Calculated results with some random noise added

formula; space group; case; theory; remark; result
wurtzite GaN; P6_3mc; F_i-F_i associate; approximate HSE06; -; double acceptor level (−/2−) above Ev 2.3 eV
baddeleyite-type HfO2; -; Mg_Hf-Sc_Hf associate; approximate HSE06; the host may rearrange around Mg_Hf–Sc_Hf(+1); donor level (+/0) below Ec 5.5 eV
4H-SiC; -; C_Si-Vac_Si associate; approximate HSE06; "C_Si–v_Si can rearrange into a lower defect; v_Si(-4) may not be converged; v_Si can rearrange into a lower defect"; association energy (Fermi energy at the conduction band edge, energy cost of separating the pair) 0.29 eV
wurtzite AlN; -; Ca_Al-Vac_N associate; approximate HSE06; -; double donor level (2+/+) above Ev 1.56 eV